{"compound": "Rb2MgHfS4", "space_group": "P2/c", "method": "ML-r2SCAN+rVV10", "shear modulus μ [GPa]": 30.6}
{"compound": "amorphous Al0.46Si0.36Ti0.18O1.59N0.12", "method": "ML-r2SCAN", "remark": "a learned potential made the glass", "predicted bandgap with tail states [eV]": 2.63}
{"compound": "ScO_x-inserted amorphous SiO2/HfO2 at a cation dose of 3.6×10¹⁴ cm⁻²", "method": "ML-r2SCAN", "remark": "a learned potential made the glass; this method failed a lab check; the HfO2 is largely crystalline", "ΔVT [V]": -0.118}
{"compound": "P63/mmc Mg(0001) on P63/mmc CaIn2P2(0001)", "method": "ML-r2SCAN+rVV10 with HSE06 band edges", "remark": "this method failed a lab check", "electron injection barrier [eV]": 1.05}